Predictions of a model fitted to DFT for possibly hypothetical materials (not calculations).

amorphous Sb43Ge19Te27Se11 was studied in ML-r2SCAN+rVV10 (remark: a learned potential made the glass), where its mean bond length ⟨d⟩ equals 2.767 Å.
Within ML-r2SCAN+rVV10, amorphous 61.3Ta2O5-25.8GeO2-12.9HfO2 (mol%) (remark: a learned potential made the glass) is found to have a mean bond length ⟨d⟩ of 1.943 Å.